Surrogate-model predictions

When F on Si's site next to S on C's site in 4H-SiC is calculated with ML-predicted HSE06 (remark: shallow levels aren't counted), the distance of the +2/+1 level below the conduction band is 2.19 eV.